Read every value below as a machine-learned estimate of what the stated method would give, not as a calculation or measurement. Some random noise has been added.

Property: segregation energy (dopant energy at the best interface site minus that inside the semiconductor); system: a single magnesium atom replacing Si at the junction of ScNiSi and Si(100) (remark: an idealized interface); ML-DFT (r2SCAN) value: -2.8 eV.
With exchange and correlation described by ML-DFT (r2SCAN), the interface segregation energy (lowest-energy interface site minus semiconductor bulk site) for selenium on the Si sublattice at the interface of Si(100) with an overlayer of NbGe2 (remark: an idealized interface) is -2.2 eV.
For selenium substituting for Si at the Si(100) face beneath a layer of ScNi2Ga (relaxed from COD 1523490) (remark: an idealized interface), we find the ML-DFT (r2SCAN) best-site segregation energy to be -2.1 eV.
For an extra oxygen atom between lattice sites sitting between the ZrSi2 film and the SiGe(110) surface (remark: an idealized interface), we find the ML-DFT (r2SCAN) bulk-to-interface transfer energy (dopant energy at the best interface site minus that in the semiconductor) to be -1.4 eV.
We consider Sr5Ge3 (relaxed from COD 8101451) on Si(110) with substitutional selenium at the interface (remark: an idealized interface), for which the ML-DFT (r2SCAN) segregation energy per dopant atom is -3.0 eV.
The ML-DFT (r2SCAN) interface segregation energy for interstitial niobium at the buried interface of In-covered Ge(110) (remark: an idealized interface) is -2.17 eV.
According to ML-DFT (r2SCAN), the segregation energy (dopant energy at the best interface site minus that inside the semiconductor) for one phosphorus atom in place of a host Si atom at the Si(100) face beneath a layer of Re (remark: an idealized interface) equals -0.7 eV.
Note that the ML-DFT (r2SCAN) best-site segregation energy for interstitial tungsten sitting between the Pd2Ge (Fe2P type) film and the Si(111) surface (remark: an idealized interface) is about -1.99 eV.
Result for substitutional selenium on the Si site where W (bcc) meets SiGe(110) (remark: an idealized interface), ML-DFT (r2SCAN) level, bulk-to-interface transfer energy (dopant energy at the best interface site minus that in the semiconductor): -2.2 eV.
Question: For a single nitrogen interstitial at the interface of RhSi (FeSi type) on SiGe(110) (remark: an idealized interface), what is the dopant segregation energy (best interface site relative to the semiconductor interior, negative if the interface is preferred) in ML-DFT (r2SCAN)? Answer: -2.2 eV.
With the ML-DFT (r2SCAN) functional, the bulk-to-interface transfer energy (dopant energy at the best interface site minus that in the semiconductor) for a single hydrogen interstitial at the Si(111) face beneath a layer of HfH2 (relaxed from COD 2310961) (remark: an idealized interface) works out to about -1.7 eV.
Based on ML-DFT (r2SCAN), the solute segregation energy (energy with the dopant at its preferred interface site less that with it in the semiconductor) for the IrGe/Si(111) interface with one tin atom in place of a host Si atom (remark: an idealized interface) is estimated at about 0.18 eV.
